Compound & Space group & System & Functional & Remark & Result \\
\hline
(010)-oriented UOIBr surface & No. 7 & - & ML-r2SCAN & - & surface energy σ 0.1 J/m2 \\
AgIn2AsS2 & No. 119 & N replacing As (N(As)), under the most favorable growth conditions for the defect & ML-r²SCAN+rVV10 with HSE06 band edges & further charges may be stable & formation energy for EF in the middle of the band gap 2.2 eV \\
gold(001) in contact with Al-terminated Nb2AlC(0001) & - & - & ML-r²SCAN+rVV10 & this method failed a lab check & work of separation 3.5 J/m2 \\
Ag2CdSiTe4 & I-4 & - & ML-r²SCAN+rVV10 & - & directionally averaged lattice thermal conductivity κl at 300 K for a monoisotopic composition (Peierls–Boltzmann equation, r2SCAN) 0.7 W/mK \\
amorphous Si90Mg10 oxynitride with 12% N & - & - & ML-r²SCAN with HSE06's shift & a learned potential made the glass; this method failed a lab check & estimated Eg (Tauc) 6.2 eV \\
AgSr2Si3O8(OH) & No. 2 & - & ML-r2SCAN & - & B0 82 GPa \\
Ca2ScSn9Au9 & No. 186 & - & ML-PBEsol & - & B0 81 GPa \\
Im-3m Mo(110) on P4/nmm ThOTe(001) & - & - & ML-r²SCAN+rVV10 with HSE06 band edges & this method failed a lab check & Schottky barrier height for electrons -0.2 eV \\
non-crystalline B0.39Y0.24Al0.23La0.14O0.6N0.6 & - & - & ML-r²SCAN+rVV10 & a learned potential made the glass & energy of formation from the elements -2.3 eV atom⁻¹ \\
a-Sr55La45 (ρ = 3.061 g/cm³) & - & - & ML-r²SCAN+rVV10 & a learned potential made the glass & energy of formation from the elements 0.2 eV atom⁻¹ \\
kesterite AgCuZnSnSe4 & - & interstitial H atom (H(i)) & ML-HSE06 & further charges may be stable & (+1/0) thermodynamic transition level above the valence band edge 0.7 eV \\
BaTiO3/K0.5Na0.5NbO3 on SrHf0.25Ge0.75O3(001) & - & - & an ML model of a dielectric-dependent hybrid with spin–orbit coupling & this method failed a lab check & band offset VBM(BaTiO3) − VBM(K0.5Na0.5NbO3) 0.3 eV \\
LaSn/amorphous hafnium oxide interface & - & - & ML-r2SCAN & a learned potential made the glass & rigid work of separation 2.5 J/m2 \\
Ni4Fe8Ge11Al & P1 & (100) surface & an ML model of the study of adsorption in HSE06+D4 (starting from r²SCAN+rVV10's structures) & - & adsorption energy E_ads of CO calculated using HSE06 with the D4 dispersion correction -1.8 eV \\
SrCaMgAs2 & No. 36 & - & ML-r²SCAN+rVV10 & - & B0 47 GPa \\
YCuOSe & No. 129 & Dy replacing Y (Dy(Y)), under the most favorable growth conditions for the defect & ML-r²SCAN with HSE06 band edges & further charges may be stable & formation energy for EF in the middle of the band gap 0.1 eV \\